This document contains no calculations or measurements, only machine-learned estimates of what each named method would give. Some random noise has been added.

ML-predicted HSE06 | Si containing interstitial Co attached to a cluster of three S substituted next to a vacancy | trap binding energy (last interstitial only, all species neutral, positive if trapped) | 1.9 eV
Applied to one C atom in place of a host Si atom at the interface of Si(111) with an overlayer of Pt$_{2}$Si (remark: an idealized interface), ML-predicted r2SCAN gives the solute segregation energy (energy with the dopant at its preferred interface site less that with it in the semiconductor) as 1.4 eV.
ML-predicted HSE06 neutral-interstitial binding energy for a vacancy decorated with four S on adjacent substitutional sites in diamond-cubic Ge (Fd-3m) after capturing an extra C atom between lattice sites: about 1.2 eV.
With ML-predicted r2SCAN, the segregation energy (energy change on moving the dopant from inside the semiconductor to its most stable interface site) for one O atom in an interstitial position at the interface of Al on Ge(001) (remark: an idealized interface) is -2.7 eV.
As for an overlayer of Cu$_{3}$Au(111) on MgO(001) (rock salt structure) with 1.1e15 C atoms per square centimetre at the buried interface (remark: this method failed a lab check: a work of adhesion's change between two substrates), the work of separation after relaxation with ML-predicted r²SCAN+rVV10 comes out at 0.4 J m-2.
The table lists the ML-predicted r2SCAN dopant segregation energy (best interface site relative to the semiconductor interior, negative if the interface is preferred) for one Zn atom in an interstitial position at the plane of contact between Ni$_{3}$Ge and Ge(111) (remark: an idealized interface) as about -2.0 eV.
